Machine-learning estimates, not calculations

With ML-estimated HSE06, we obtain for Na on Hf's site next to Sc on Hf's site in HfZrO4 in Pc (an ordered alloy) a complex binding energy for (Na(Hf)–Sc(Hf))²⁻ from Na(Hf)⁻ + Sc(Hf)⁻ (isolated defects minus complex) of 0.24 eV.

With ML-estimated HSE06, we obtain for a beryllium dopant on a gallium site adjacent to a titanium dopant on a gallium site in GaAs a complex binding energy for neutral defects (isolated defects minus complex) of 0.96 eV.

With ML-predicted HSE06, we obtain for a carbon dopant on an oxygen site adjacent to the zinc self-interstitial in ZnO a complex binding energy for (C(O)–Zn(i))⁺ from C(O)⁻ + Zn(i)²⁺ (isolated defects minus complex) of 2.03 eV.

With ML-estimated HSE06, we obtain for S on C's site next to interstitial Fe in C in Fd-3m a complex binding energy for (S(C)–Fe(i))²⁻ from S(C)⁻ + Fe(i)⁻ (isolated defects minus complex) of 2.82 eV.

With surrogate HSE06, we obtain for a silver dopant on a zinc site adjacent to a nitrogen dopant on a tellurium site in ZnTe (remark: shallow levels aren't counted) a transition level ε(2-/-) measured down from the CBM of 1.58 eV.

Calculations on diffusion of interstitial nickel in ZrO2 in P21/c (monoclinic, q = +1) with surrogate r2SCAN yield a migration barrier of 2.54 eV.

With ML-estimated HSE06, we obtain for Sn on Hf's site next to interstitial N in monoclinic HfO2 in P21/c a complex binding energy for (Sn(Hf)–N(i))⁵⁻ from Sn(Hf)²⁻ + N(i)³⁻ (isolated defects minus complex) of -0.76 eV.

With surrogate HSE06, we obtain for a chlorine dopant on a carbon site adjacent to a cobalt dopant on a silicon site in 4H-SiC a complex binding energy for (Cl(C)–Co(Si))⁰ from Cl(C)²⁺ + Co(Si)²⁻ (isolated defects minus complex) of 3.27 eV.